# Approximate values from a learned model for possibly hypothetical materials (not simulated directly)

rhombohedral YGa₃(BO₃)₄ [#155]; ML-HSE06; estimated smallest direct band-gap energy E_g,dir 6.9 eV
orthorhombic KScInSiS₆ [#50]; ML-r2SCAN+rVV10; estimated smallest direct band-gap energy E_g,dir 1.2 eV